Surrogate-model predictions (not simulated directly):

dysprosium zirconium sulfide (Dy2ZrS5) (Pnma), Dy-site vacancy; ML-r2SCAN+rVV10 with HSE06 band edges (remark: further charges may be stable; 4f levels left out); (+/0) charge transition level above the VBM: 0.57 eV
Li9Ge3H28Ru4 (C2), Li-site vacancy; ML-r2SCAN with HSE06 band edges (remark: further charges may be stable); (+/0) charge transition level above the VBM: 0.62 eV
zirconium oxide (ZrO2) (P21/c), substitutional Hg on the Zr site; ML-r²SCAN (remark: further charges may be stable); (+/0) charge transition level above the VBM: 0.85 eV
strontium zinc nitride (Sr2ZnN2) (I4/mmm), substitutional Al on the Zn site; ML-HSE06 (remark: further charges may be stable); (+/0) charge transition level above the VBM: 1.05 eV
Sr2Sn (Pnma), interstitial H; ML-HSE06 (remark: further charges may be stable); (+/0) charge transition level above the VBM: 0.24 eV
c-BN, substitutional S on the N site; ML-HSE06 (remark: further charges may be stable); (+/0) charge transition level above the VBM: 5.49 eV
Ca4V2O9 (P21/c), F on O's site; ML-r2SCAN with HSE06 band edges (remark: further charges may be stable); (+/0) charge transition level above the VBM: 3.21 eV
Ag2BeGeS4 (I-4), substitutional F on the S site; ML-HSE06 (remark: further charges may be stable); (+/0) charge transition level above the VBM: 1.15 eV
titanium tin nitride (TiSnN2) (I-42d), substitutional Er on the Sn site; ML-r2SCAN with HSE06 band edges (remark: further charges may be stable; 4f levels left out); (+/0) charge transition level above the VBM: 1.31 eV
K2MoO3(SO4) (Cc), Mo on the K site; ML-r2SCAN with HSE06 band edges (remark: further charges may be stable); (+/0) charge transition level above the VBM: 3.83 eV
ordered In1.5Al0.5O3 (R-3), In-site vacancy; ML-r2SCAN with HSE06 band edges (remark: further charges may be stable); (+/0) charge transition level above the VBM: 1.22 eV
strontium calcium silicide (SrCaSi) (Pnma), substitutional P on the Si site; ML-HSE06 (remark: further charges may be stable); (+/0) charge transition level above the VBM: 0.85 eV
potassium bismuth molybdenum oxide (KBiMo2O8) (P-3m1), substitutional Cl on the O site; ML-r2SCAN with HSE06 band edges (remark: further charges may be stable); (+/0) charge transition level above the VBM: 3.14 eV
SrSbO2Cl (Cmcm), O-site vacancy; ML-DD-RSH-CAM (remark: further charges may be stable); (+/0) charge transition level above the VBM: 2.59 eV
Sr2(NO3)(OH)3 (P-62m), substitutional Li on the Sr site; ML-DD-RSH-CAM (remark: further charges may be stable); (+/0) charge transition level above the VBM: 1.78 eV
copper zinc oxide (Cu3Zn2O5) (P2/m), substitutional F on the O site; ML-r2SCAN with HSE06 band edges (remark: further charges may be stable); (+/0) charge transition level above the VBM: 1.71 eV